# Surrogate-model predictions for real and hypothetical materials (not calculations)

We ran ML-r²SCAN on a zirconium monoarsenide/diamond (111) Schottky junction and found that its interfacial energy is 3.32 J m⁻².
We ran ML-r²SCAN on RuGa on AlN(10-10) and found that its interfacial energy is 2.20 J m⁻².
When a dinickel germanide/cadmium sulfide (0001̄) Schottky junction is calculated with ML-r²SCAN, the interfacial energy is 1.03 J m⁻².
We ran ML-r²SCAN on a dizirconium silicide/β-Ga₂O₃ (001) Schottky junction and found that its interfacial energy is -2.62 J m⁻².
We ran ML-r²SCAN on a cobalt aluminide/diamond (111) Schottky junction and found that its interfacial energy is 3.51 J m⁻².
We ran ML-r²SCAN on a Ni₂Ga₃/silicon (001) Schottky junction and found that its interfacial energy is 0.96 J m⁻².
We ran ML-r²SCAN on a titanium aluminum carbide 312/β-Ga₂O₃ (010) Schottky junction and found that its interfacial energy is -2.54 J m⁻².
When a MgCu₂/diamond (110) Schottky junction is calculated with ML-r²SCAN, the interfacial energy is 4.15 J m⁻².